Output of a DFT surrogate for materials that may not exist (not first-principles results)

| Formula | Space group | Theory | Result |
|---|---|---|---|
| Ba5Co2CuNi2 | P4/mmm | ML-r²SCAN | Drude plasma frequency 1.92 eV |
| Sc2SnTe | R-3m | ML-r²SCAN | Drude plasma frequency 2.54 eV |
| AlCoSn | P-62m | ML-r²SCAN | Drude plasma frequency 3.50 eV |
| AgGa7 | Fm-3m | ML-r²SCAN | Drude plasma frequency 9.59 eV |
| VCoRhC | P-3m1 | ML-r²SCAN | Drude plasma frequency 3.55 eV |
| Ga2PtY | Cmcm | ML-r²SCAN | Drude plasma frequency 4.31 eV |
| BMoPt | Cmcm | ML-r²SCAN | Drude plasma frequency 5.39 eV |
| Ni2CoSi | C2/m | ML-r2SCAN, from the Fermi surface | average plasma frequency 3.76 eV |